Learned estimates of DFT results for materials that may not exist:

ML-r2SCAN+rVV10 predicts that AlInAs₂(100) [zincblende (110)] grown on BaO(100) (remark: this method failed a lab check) has an ideal work of separation of 0.8 J/m^2.
ML-r2SCAN+rVV10 predicts that P63/mmc Re(10-10) on F-43m BeSe(110) (remark: this method failed a lab check) has an ideal work of separation of 1.7 J/m^2.
ML-r2SCAN+rVV10 predicts that SrAg₅(0001) grown on Sb(0001) (remark: this method failed a lab check) has an ideal work of separation of 1.0 J/m^2.
ML-r2SCAN+rVV10 predicts that Cu(111) grown on Cu(110), coincidence cell 4 (remark: this method failed a lab check) has an ideal work of separation of 3.3 J/m^2.
ML-r2SCAN+rVV10 gives I4/mcm KInTe2(100) on R-3m RbNdO2(0001) (remark: this method failed a lab check) an ideal work of separation of 0.2 J/m^2.
ML-r2SCAN+rVV10 gives Ti(0001) grown on Cr₃C₂(001) (remark: this method failed a lab check) an ideal work of separation of 5.5 J/m^2.
ML-r2SCAN+rVV10 gives Pm-3m KMgF3(110) on P63/mmc MoS2(0001) (remark: this method failed a lab check) an ideal work of separation of 0.3 J/m^2.
ML-r2SCAN+rVV10 predicts that CdF₂(110) grown on trigonal Si₃N₄(10-10) (remark: this method failed a lab check) has an ideal work of separation of 2.5 J/m^2.